Surrogate-model predictions

We ran estimated r2SCAN+rVV10 on I4/mcm Mo2B(001) deposited on Fm-3m LiCl(100) (remark: this method failed a lab check: work of separation) and found that its interface separation energy is 0.55 J/m².